Surrogate-model predictions

With surrogate HSE06, we obtain for Ge on the Ga sublattice immediately neighbouring P occupying one Zn site in crystalline InGaZnO4, with Ga and Zn ordered in rows (remark: shallow levels aren't counted) a +4/+2 thermodynamic level (from VBM) of 1.99 eV.
With estimated HSE06, we obtain for a F atom occupying a N site next to interstitial C in h-BN [P63/mmc] (remark: shallow levels aren't counted) a thermodynamic charge transition level (+1/0) from the valence band of 2.22 eV.
With ML-predicted HSE06, we obtain for N at a site normally held by O and B substituting for Hf side by side in monoclinic HfO2 (remark: shallow levels aren't counted) a ε(+3/+2) referenced to the valence band edge of 1.52 eV.
With ML-predicted HSE06, we obtain for Cr at an interstitial site and P at a site normally held by O side by side in monoclinic ZrO2 [P21/c] (remark: shallow levels aren't counted) a +1/0 ionization level above the VBM of 3.25 eV.
Calculations on Be replacing an In atom paired with an extra, interstitial F atom in zinc-blende InP [F-43m] with ML-HSE06 (remark: shallow levels aren't counted) yield an energy of the 0/-1 transition above the valence band top of 0.9 eV.
With surrogate HSE06, we obtain for N on O's site next to interstitial Na in wurtzite ZnO [P63mc] (remark: shallow levels aren't counted) a location of ε(+4/+1) above the valence band edge of 0.07 eV.
With surrogate HSE06, we obtain for a vacancy of Ga next to interstitial Mn in zinc-blende GaP (remark: shallow levels aren't counted) a 0/-1 charge-state transition energy above the VBM of 0.67 eV.
With ML-predicted HSE06, we obtain for Fe on the Mo sublattice directly beside Ga substituting for Mo in 2H-MoS2 (remark: shallow levels aren't counted) a -2/-3 level relative to the VBM of 1.19 eV.
With estimated HSE06, we obtain for the nearest-neighbour pair of O at an interstitial site and Re substituting for Ga in β-Ga2O3 (remark: shallow levels aren't counted) a +1/0 thermodynamic level (from VBM) of 2.76 eV.
Calculations on interstitial manganese beside titanium replacing a tungsten atom in bulk 2H-WS2 with ML-HSE06 (remark: shallow levels aren't counted) yield a E(+1/0) − E_VBM of 0.04 eV.
Calculations on a nearest-neighbor pair of La on the Si site and an Al_Si substitution in 4H-SiC with surrogate HSE06 (remark: shallow levels aren't counted) yield a ε(0/-1) − E_V of 0.86 eV.
With ML-estimated HSE06, we obtain for As on the Si sublattice adjacent to interstitial Mn in silicon (remark: shallow levels aren't counted) a transition level for +2/+1 relative to the VBM of 0.58 eV.
Calculations on substitutional Ca on the Ga site immediately neighbouring an extra Co atom between lattice sites in wurtzite GaN [P63mc] with ML-predicted HSE06 (remark: shallow levels aren't counted) yield a ε(+1/0) − E_V of 1.95 eV.
With estimated HSE06, we obtain for a Be_W substitution next to a sodium atom occupying a tungsten site in bulk 2H-WSe2 (remark: shallow levels aren't counted) an energy of the -2/-3 transition above the valence band top of 1.19 eV.
Calculations on a complex of tantalum substituting for silicon and titanium replacing a hafnium atom in hafnon, HfSiO4 with estimated HSE06 (remark: shallow levels aren't counted) yield a position of the -1/-2 level above the VBM of 6.17 eV.
Calculations on a nearest-neighbor pair of tellurium on the oxygen site and substitutional arsenic on the nitrogen sublattice in Si2N2O [Cmc21] with ML-predicted HSE06 (remark: shallow levels aren't counted) yield a transition level for +1/0 relative to the VBM of 1.77 eV.